Machine-learning estimates, not calculations

- MgAl₂C₂(0001) (P-3m1) on top of GeO₂(10-10) (P3₁21): estimated r2SCAN+rVV10 ideal work of separation (W_sep) 2.46 J/m^2
- Ir₂P(100) (Fm-3m) on top of Al(100) (Fm-3m): estimated r2SCAN+rVV10 ideal work of separation (W_sep) 6.47 J/m^2